Surrogate-model predictions for real and hypothetical materials (not calculations)

the PrHg(110)/CaZrO$_{3}$(010) interface was studied in ML-r2SCAN+rVV10 (remark: this method failed a lab check), where its work of separation W$_{sep}$ equals 1.58 J/m2.